# Output of a DFT surrogate (not first-principles results)

ML-DFT (PBEsol) predicts that TaTiB₂ (P2₁/m) has a resistivity at 300 K of 11 μΩ cm.

ML-DFT (r2SCAN) gives Si₀.₄₇Ti₀.₄₃Sb₀.₀₅Mg₀.₀₅ glass (remark: a learned potential made the glass) a static dielectric constant of 18.

ML-DFT (r2SCAN) predicts that Ba₄S₃Ge (Amm2) has a formation energy of -1.9 eV per atom.

ML-r2SCAN+rVV10 with HSE06 band edges predicts that Tm on Ag's site in Ag2MgSnSe2S2 (P-1) (remark: further charges may be stable; 4f levels left out) has a transition level above valence band (+1/0) of 1.2 eV.

ML-hybrid DFT (HSE06) gives Ca₁₂Sr₂Si₂GeO₂₀ (Pna2₁) a predicted band gap of 5.2 eV.

ML-DFT (r2SCAN) gives Nd2InBiO6 (R-3) (remark: 4f levels left out) a predicted band gap of 3.2 eV.

ML-PBEsol + SOC gives AuPd₅Fe₆ (Immm) a resistivity at 300 K of 4.3 μΩ cm.

ML-r2SCAN on a learned potential's paths gives migration of the oxygen interstitial in Nb₂CuO₆ (C2/m) (path: the easiest) a migration barrier of 1.1 eV.